# Properties predicted by machine learning for materials that may not exist

Formula & Method & Remark & Electron barrier [eV] \\
\hline
Pnma NiSi(111) on Fm-3m MgO(100) & ML-r2SCAN+rVV10 with HSE06 band edges & this method failed a lab check & 3.05 \\
RuAl(100) [Pm$\bar{3}$m] contact on Al$_2$O$_3$(01$\bar{1}$2) [R$\bar{3}$c] & ML-r2SCAN+rVV10 with HSE06 band edges & this method failed a lab check & 4.02 \\
TiSi(210) [Pnma] contact on InP(100) [F$\bar{4}$3m] & ML-r2SCAN+rVV10 with HSE06 band edges & this method failed a lab check & 0.58 \\
Nb$_3$Ge(111) [Pm$\bar{3}$n] contact on SiO$_2$(110) [I$\bar{4}$2d] & ML-r2SCAN+rVV10 with HSE06 band edges & this method failed a lab check & 2.87 \\